Estimated by a model fitted to DFT

monoclinic HfO2 (P21/c), nearest-neighbor pair of a Re_Hf substitution and substitutional indium on the hafnium sublattice / ML-predicted HSE06 / binding energy evaluated at the conduction band's bottom -0.43 eV
2H-MoS2 (P63/mmc), complex of a gallium atom occupying a molybdenum site and a titanium atom occupying a molybdenum site / estimated HSE06 / neutral binding energy 0.27 eV
zinc-blende GaP (F-43m), Cl substituting for P paired with O substituting for P at nearest-neighbour distance / estimated HSE06 / complex binding energy, Cl_P(+1) + O_P(-1) → Cl_P–O_P(0) 1.05 eV
4H-SiC, complex of P at a site normally held by Si and a single Na interstitial at nearest-neighbour separation / surrogate HSE06 / equilibrium binding energy at the conduction band's bottom 0.29 eV